About these data: all values are estimated by a machine-learned model of the named method and are neither calculated nor measured. Some random noise has been added.

Turning to an interface between V3Ge (relaxed from COD 1538974) and Si(110) containing substitutional Se (remark: an idealized interface), the estimated r2SCAN segregation energy (dopant energy at the best interface site minus that inside the semiconductor) amounts to about -2.3 eV.
The pair dissociation energy (energy needed to split the neutral pair into isolated neutral defects) obtained with estimated HSE06 for the 1NN complex of one Se atom in place of a host Te atom with Bi on the Te sublattice in ZnTe (F-43m) is about 0.3 eV.
Estimated r2SCAN segregation energy per dopant atom for the Sb-on-Ge substitution located at the Ge(111)/Ta (bcc) boundary (remark: an idealized interface): about -0.97 eV.
Question: For cuprite Cu2O with one Ru atom in an interstitial position sitting right next to a single Cl atom replacing O, what is the pair binding strength (energy by which the neutral pair lies below its separate neutral constituents) in estimated HSE06? Answer: about 0.7 eV.
